Estimated by a model fitted to DFT

surrogate r2SCAN+rVV10 run on SiO2(101) [P41212]/rhombohedral Ba3V2O8(0001) finished: W_sep = 1.02 J m⁻²